We used a machine-learned model to estimate what the named method would give for every value below; these are not calculations or measurements. Some random noise has been added.

The relaxed separation work (lower of the values for leaving the impurity on the film or on the substrate) obtained with ML-estimated r2SCAN for Ag(111) on Ni2Si(210) (Co2Si structure) with F at a dose of 8.1e14 cm^-2 where the two meet (remark: not checked against measurements) is about 0.3 J/m².
This section concerns a vacancy whose nearest neighbours include one As and three In in Ge (Fd-3m), whose overall cluster binding energy (all species neutral, positive when more stable than the fully separated parts) in ML-estimated HSE06 is about 4.3 eV.
Result for Ga on a host lattice site where ZrSi2 meets SiGe(001) (remark: an idealized interface), ML-estimated r2SCAN level, segregation energy (best interface site versus semiconductor bulk, negative values favour pile-up): -0.6 eV.
Based on ML-estimated HSE06, the pair binding energy (neutral charge states, negative if unbound) for Hf at an interstitial site as a nearest neighbour of one Ag atom in an interstitial position in crystalline InGaZnO4, with Ga and Zn ordered in rows is estimated at -0.67 eV.
Using ML-estimated HSE06, we find that the pair binding energy (neutral charge states, negative if unbound) for a complex of a single F interstitial and one Mn atom in an interstitial position at nearest-neighbour separation in SnO (P4/nmm) is 0.66 eV.
Applied to substitutional Cd on the Hf site and Ru occupying one Hf site on neighbouring sites in monoclinic HfO2, ML-estimated HSE06 gives the neutral-pair binding energy (positive when the pair is more stable than its separate neutral parts) as about 0.85 eV.
What does ML-estimated r2SCAN give for the segregation energy (energy change on moving the dopant from inside the semiconductor to its most stable interface site) of a single Ti interstitial at the boundary between Si(001) and a film of Cd (remark: an idealized interface)? -0.6 eV.
For Mg occupying one Si site at the SiGe(001) face beneath a layer of amorphous Ca0.8Ge0.2O1.2 (remark: an idealized interface; a learned potential made the glass), the segregation energy (best interface site versus semiconductor bulk, negative values favour pile-up) at the ML-estimated r2SCAN level of theory is -0.89 eV.
Next is the Hf-on-W substitution with an extra Sc atom between lattice sites as its nearest neighbour in bulk 2H-WSe2, where ML-estimated HSE06 puts the defect-pair binding energy (all species neutral, positive for attraction) at 1.75 eV.
The neutral-state binding energy obtained with ML-estimated HSE06 for the first-neighbour pair formed by the Sb-on-W substitution and an added Na atom on top of the layer in monolayer WSe2 is 2.2 eV.
Next is In(101) deposited over Zr impurities at 1.9e14 cm⁻² on 4H-type SiC(11-20) (remark: this method failed its lab check), where ML-estimated r2SCAN+rVV10 puts the work of separation after relaxation at 2.0 J/m².
In the ML-estimated HSE06 description of the S-on-O substitution in the first coordination shell of the Ti interstitial in TiO2 (P42/mnm), the pair dissociation energy (energy needed to split the neutral pair into isolated neutral defects) is 0.4 eV.
The predicted pairing energy (isolated neutral defects minus neutral pair, positive if bound) for the nearest-neighbour configuration of a vacancy left by a missing B atom and Bi substituting for B in zinc-blende BAs, using ML-estimated HSE06, is 2.46 eV.
For a system consisting of the Cl interstitial held at the BV cluster in germanium, the ML-estimated HSE06 interstitial trapping energy (energy before capture minus energy after, neutral charge states throughout) is 3.4 eV.
We report the ML-estimated HSE06 pairing energy (isolated neutral defects minus neutral pair, positive if bound) for the Bi_Te substitutional defect in the first coordination shell of one Au atom in place of a host Cd atom in CdTe (F-43m) as about 0.26 eV.
ML-estimated HSE06 puts the binding energy of the added interstitial for the dopant-decorated vacancy Si3V in Ge with a single W interstitial attached (remark: all defects neutral) at 4.29 eV.
